Machine-learning estimates for possibly hypothetical materials:

Formula & Symmetry & Functional & Bulk resistivity at room temperature [micro-ohm cm] \\
\hline
Ag4AuIn & C2/m, No. 12 & ML-r2SCAN & 5.6 \\
SrIr2Ge2 & P4mm, No. 99 & ML-r2SCAN & 18.3 \\
Si16Sn7Ge16Te & I4mm & ML-r2SCAN & 47 \\
Ce9Zr2VC6 & P2/c, No. 13 & ML-r2SCAN & 166 \\
Cu3TeSe4 & R-3m, No. 166 & ML-r2SCAN & 78 \\
Y5CSb3 & P6_3/mcm, No. 193 & ML-r2SCAN & 141 \\
Sc3TiN4 & Cmmm, No. 65 & ML-PBEsol & 13.1 \\
Sc4Ga2As2O3 & Pm, No. 6 & ML-r2SCAN & 48 \\
AlPt2Ga & P6222 & ML-r2SCAN & 24.3 \\
Mn6Sn2Si & Amm2 & ML-PBEsol & 126 \\
Nb2PdS5 & C2/m, No. 12 & ML-r2SCAN & 131 \\
YFe2P12Rh2 & Pm-3, No. 200 & ML-PBEsol & 141 \\
MgIn6AsO12 & R-3 & ML-r2SCAN & 27.1 \\
SrAu2Al2 & I4_1/amd, No. 141 & ML-r2SCAN & 26.5 \\
Ti4N3 & P6_3mc, No. 186 & ML-r2SCAN & 65 \\
Hf6PtC4 & Cmcm, No. 63 & ML-r2SCAN & 33.0 \\